Surrogate-model predictions

[ML-estimated r2SCAN+rVV10] Cmcm BaPd(010) on P63/mmc La(0001): work of separation = 1 J/m²
[ML-estimated r2SCAN+rVV10] orthorhombic Zr3AlN (001)/rhombohedral YI3 (0001) stack (remark: this method failed a lab check: work of separation): work of separation = 0.4 J/m²
[ML-estimated r2SCAN+rVV10] R-3m RbTbSe2(0001) on I41/amd ThSiO4(100): work of separation = 0.3 J/m²
[ML-estimated r2SCAN+rVV10] stannite Cu2CdSnTe4 (001)/tetragonal Sr3Ti2O7 (001) stack: work of separation = 0.5 J/m²
[ML-estimated r2SCAN+rVV10] trigonal SnSe2 (0001)/rhombohedral RbErO2 (0001) stack: work of separation = 0.4 J/m²
[ML-estimated r2SCAN+rVV10] R3m MoS2(0001) on R3m BaTiO3(11-20): work of separation = 0.4 J/m²
[ML-estimated r2SCAN+rVV10] rhombohedral NaTmS2 (0001)/monoclinic YNbO4 (010) stack: work of separation = 0.4 J/m²
[ML-estimated r2SCAN+rVV10] rhombohedral Zr3O (10-11)/hexagonal Tc (0001) stack: work of separation = 3.7 J/m²
[ML-estimated r2SCAN+rVV10] spinel Mg2GeO4 (111)/trigonal BaZnO2 (0001) stack: work of separation = 2.1 J/m²
[ML-estimated r2SCAN+rVV10] L21 Co2MnSn (111)/hexagonal AuSn (0001) stack: work of separation = 3.5 J/m²
[ML-estimated r2SCAN+rVV10] cubic Ca (100)/tetragonal Y2BiO2 (001) stack: work of separation = 2.5 J/m²
[ML-estimated r2SCAN+rVV10] hexagonal TaS2 (0001)/hexagonal Ti2InN (0001) stack: work of separation = 3.1 J/m²
[ML-estimated r2SCAN+rVV10] P63/mmc GaSe(0001) on Fd-3m Si(100): work of separation = 0.3 J/m²
[ML-estimated r2SCAN+rVV10] hexagonal La (0001)/hexagonal WSe2 (0001) stack (remark: this method failed a lab check: work of separation): work of separation = 1.1 J/m²
[ML-estimated r2SCAN+rVV10] α-Pt2Si (112)/cubic Cu3TaSe4 (110) stack (remark: this method failed a lab check: work of separation): work of separation = 1.1 J/m²
[ML-estimated r2SCAN+rVV10] hexagonal ZrNi3 (10-11)/CsCl-type NdCd (100) stack: work of separation = 3.7 J/m²